Estimates, from a fitted model

Columns: ML-estimated Young modulus [GPa]; ML-estimated Debye temperature Θ_D [K]
orthorhombic C3Sn [Pmmn]: 183 449
AsFe3P: 189 397
titanium zirconium boride Ti0.7Zr0.3B2: 554 1080
orthorhombic Al(FeRu)2 intermetallic [Cmmm]: 244 424
Ca8Mn2FeN8: 117 442
titanium vanadium carbide Ti0.2V0.8C0.98: 473 940
Ta10.06Co2.94 intermetallic: 244 284
niobium tantalum carbide Nb0.92Ta0.08C0.87: 441 694
titanium tungsten carbide Ti0.55W0.45C: 519 702
titanium tungsten carbide Ti0.4W0.6C: 515 642
AsRu2: 203 330
chromium nitride Cr5N2: 339 633
Pd0.89In0.11 intermetallic: 140 264
ordered Mg2Sn0.75Si0.25: 82 385
EuCu2Si0.61Ge1.39: 120 283
Hf3Si0.95Ge0.05C2: 315 458
gallium silicide Ga4Si3: 110 374
lanthanum silicide LaSi6: 123 456
Bi0.0198Nb0.6402Ta0.33V0.01O: 276 427
terbium calcium germanide Tb2.3Ca2.7Ge4: 103 300
tetragonal Hf2.6Ni2Sn0.4 intermetallic [P4_2/mnm]: 184 289
Fe0.63Pt0.37 intermetallic: 157 275
Li6Tl2Ni3Te6S: 34.6 178
K0.04Na0.96Fe1.7As2: 57 234